Estimated by a model fitted to DFT

Task: estimate the ML-estimated hybrid DFT (HSE06) result for P on Ge's site next to S on Ge's site in diamond-cubic Ge [Fd-3m].
Answer: E_bind (energy cost of separating the pair) for E_F at the CBM 0.94 eV

Q: What does surrogate hybrid DFT (HSE06) give for the complex formed by an As substitutional on Hf and a Hf-on-O antisite defect in monoclinic HfO2 [#14]?
A: The E_bind (energy cost of separating the pair) for neutral pair from neutral constituents is 4.57 eV.

Q: What does surrogate hybrid DFT (HSE06) give for the complex formed by an Al substitutional on Ge and interstitial K in rutile GeO2 [#136]?
A: The E_bind (energy cost of separating the pair) for (Al_Ge-K_i) (q = +1) formed from Al_Ge (q = 0) + K_i (q = +1) is 0.34 eV.

Q: What does ML-predicted hybrid DFT (HSE06) give for Be on Cd's site next to Ga on Cd's site in zinc-blende CdTe [F-43m]?
A: The E_bind (energy cost of separating the pair) for E_F at the CBM is 0.04 eV.

Q: What does surrogate hybrid DFT (HSE06) give for C on Si's site next to interstitial Be in diamond cubic Si [Fd-3m]?
A: The E_bind (energy cost of separating the pair) for (C_Si-Be_i) (q = +2) formed from C_Si (q = 0) + Be_i (q = +2) is -0.11 eV.

Q: What does ML-estimated hybrid DFT (HSE06) give for Li on Si's site next to Zr on Si's site in α-quartz SiO2 [P3221]?
A: The E_bind (energy cost of separating the pair) for (Li_Si-Zr_Si) (q = +1) formed from Li_Si (q = +1) + Zr_Si (q = 0) is 1.64 eV.

Task: estimate the ML-predicted hybrid DFT (HSE06) result for the complex formed by a Mo substitutional on Ga and a Ta substitutional on Ga in zincblende AsGa.
Answer: E_bind (energy cost of separating the pair) for E_F at the VBM -0.69 eV

Task: estimate the surrogate hybrid DFT (HSE06) result for the complex formed by a Be substitutional on Zr and a F substitutional on O in O4SiZr [#141].
Answer: E_bind (energy cost of separating the pair) for (Be_Zr-F_O) (q = -3) formed from Be_Zr (q = -2) + F_O (q = -1) -0.16 eV

Task: estimate the estimated hybrid DFT (HSE06) result for the complex formed by a C substitutional on O and a Lu substitutional on Ti in anatase O2Ti [#141].
Answer: E_bind (energy cost of separating the pair) for (C_O-Lu_Ti) (q = 0) formed from C_O (q = +1) + Lu_Ti (q = -1) 0.12 eV

Task: estimate the estimated hybrid DFT (HSE06) result for the complex formed by a Mo substitutional on Cu and interstitial Na in cuprite Cu2O.
Answer: E_bind (energy cost of separating the pair) for (Mo_Cu-Na_i) (q = +2) formed from Mo_Cu (q = +1) + Na_i (q = +1) -0.53 eV

Task: estimate the estimated hybrid DFT (HSE06) result for the complex formed by a substitutional S impurity and interstitial Cr in diamond (C).
Answer: E_bind (energy cost of separating the pair) for (S_C-Cr_i) (q = +1) formed from S_C (q = 0) + Cr_i (q = +1) 2.5 eV

Q: What does surrogate hybrid DFT (HSE06) give for the complex formed by a C substitutional on Al and a Cl substitutional on As in zincblende AlAs?
A: The E_bind (energy cost of separating the pair) for neutral pair from neutral constituents is 1.84 eV.

Task: estimate the ML-hybrid DFT (HSE06) result for La on Si's site next to interstitial Li in Si2N2O [Cmc21].
Answer: E_bind (energy cost of separating the pair) for E_F at the VBM 0.13 eV

Q: What does ML-predicted hybrid DFT (HSE06) give for the complex formed by a Cu substitutional on Ga and a vacant N site in wurtzite GaN?
A: The E_bind (energy cost of separating the pair) for (Cu_Ga-Vac_N) (q = +2) formed from Cu_Ga (q = 0) + Vac_N (q = +2) is 2.21 eV.

Task: estimate the ML-predicted hybrid DFT (HSE06) result for the complex formed by a F substitutional on O and a Mo substitutional on Ga in monoclinic Ga2O3.
Answer: E_bind (energy cost of separating the pair) for neutral pair from neutral constituents 0.07 eV

Task: estimate the surrogate hybrid DFT (HSE06) result for the complex formed by a C substitutional on O and the O self-interstitial in corundum (Al2O3).
Answer: E_bind (energy cost of separating the pair) for (C_O-O_i) (q = +4) formed from C_O (q = +4) + O_i (q = 0) 3.9 eV

Q: What does surrogate hybrid DFT (HSE06) give for the complex formed by a P substitutional on F and interstitial Li in α-CaF2?
A: The E_bind (energy cost of separating the pair) for (P_F-Li_i) (q = +2) formed from P_F (q = +1) + Li_i (q = +1) is -0.03 eV.

Q: What does surrogate hybrid DFT (HSE06) give for the complex formed by a Li substitutional on In and a Ta substitutional on In in zincblende InP [#216]?
A: The E_bind (energy cost of separating the pair) for (Li_In-Ta_In) (q = 0) formed from Li_In (q = -2) + Ta_In (q = +2) is 1.2 eV.

Task: estimate the ML-predicted hybrid DFT (HSE06) result for the complex formed by a Ge substitutional on Zn and an Y substitutional on Zn in wurtzite OZn [#186].
Answer: E_bind (energy cost of separating the pair) for neutral pair from neutral constituents 0.2 eV

Q: What does ML-estimated hybrid DFT (HSE06) give for the complex formed by a C substitutional on O and interstitial Na in monoclinic O2Zr [#14]?
A: The E_bind (energy cost of separating the pair) for neutral pair from neutral constituents is 2.58 eV.

Task: estimate the ML-estimated hybrid DFT (HSE06) result for the complex formed by a Cl substitutional on Te and interstitial C in TeZn [#216].
Answer: E_bind (energy cost of separating the pair) for (Cl_Te-C_i) (q = +1) formed from Cl_Te (q = +1) + C_i (q = 0) 0.89 eV

Task: estimate the ML-estimated hybrid DFT (HSE06) result for Hf on Sr's site next to W on Sr's site in tetragonal SrTiO3 [I4/mcm].
Answer: E_bind (energy cost of separating the pair) for E_F at the CBM 0.4 eV

Q: What does ML-estimated hybrid DFT (HSE06) give for S on Si's site next to Te on C's site in 4H-SiC [P63mc]?
A: The E_bind (energy cost of separating the pair) for neutral pair from neutral constituents is 1.65 eV.

Task: estimate the estimated hybrid DFT (HSE06) result for Si on B's site next to Sn on B's site in BN [F-43m].
Answer: E_bind (energy cost of separating the pair) for (Si_B-Sn_B) (q = +2) formed from Si_B (q = +1) + Sn_B (q = +1) -0.95 eV